Estimates, from a fitted model

For each compound: ML-estimated stiffness coefficient C11 [GPa]; ML-estimated room-temperature thermal conductivity [W/(m K)]; ML-estimated energy of formation [eV atom⁻¹]; ML-estimated highest phonon frequency [cm⁻¹]; ML-estimated Young's modulus [gigapascals]
Ta0.9357Nb0.0493S2 (tantalum niobium sulfide), 190 11.7 -1.19 405 83
Na4B2S5, 40 1.63 -1.02 987 30.1
ScAsO4, 290 9.3 -2.58 914 196
cubic BIn4As5 (No. 216), 100 4.97 -0.15 552 82
Nb-Co compound NbCo, 320 15.8 -0.18 285 230
F2, 6.3 2.33 -0.22 1108 8.9
V-Ga compound VGa2, 200 5.4 -0.21 302 185
LuSb12Ru4, 180 2.15 -0.33 238 131
NdFeNi3B, 210 13.8 -0.36 480 159
CeCo2B2P, 310 11.7 -0.79 726 253
BaCd3CoS5 (barium cadmium cobalt sulfide), 80 0.94 -1.03 349 57
Rb0.75Cs0.25I (rubidium cesium iodide), 26 1.02 -1.74 78.9 14.3
Pd0.9Pt0.1, 260 63 -0.03 217 146
V-Ga compound V0.1Ga0.9, 100 16.5 -0.13 258 85
Na3Lu3As4S16, 56 1.33 -0.98 439 39.1
Ca2.99Zn0.01Sc1.96Al0.04Ge3O12, 230 4.57 -3.03 832 178
In-Hg compound In0.96Hg0.04, 52 47.7 -0.03 119 21.4
Sc-Zr compound Sc0.9Zr0.1, 100 9.1 -0.14 232 81
Ga2CuO4 (gallium copper oxide), 270 6.2 -1.85 725 194
Pr2Ti2O7 (praseodymium titanium oxide), 300 1.76 -3.62 773 218
FeAl2S4 (iron aluminum sulfide), 120 2.80 -1.15 510 78
Ba3Ge3Zr2S13, 66 0.95 -1.49 448 51
Sr3NiSb2O9, 230 2.70 -2.39 774 147
Mo3P4.57Te2.43, 210 7.4 -0.46 475 161
Mn2.43Fe0.47Sr0.0048Ca0.1152Al1.98Si3O12, 310 4.28 -2.93 1009 235
LiZrF5 (lithium zirconium fluoride), 80 2.69 -3.81 639 70
Mo3Sb6.6Te0.4, 180 4.26 -0.11 260 152
NbPt2Sb (niobium platinum antimonide), 230 13.3 -0.61 203 131
BaAg2O2, 90 1.11 -1.30 496 57
CrAl2, 180 13.1 -0.16 372 161
Zr6IrTe2 (zirconium iridium telluride), 200 11.0 -0.81 229 160
Co1.2Fe1.8O4, 250 7.7 -1.62 647 170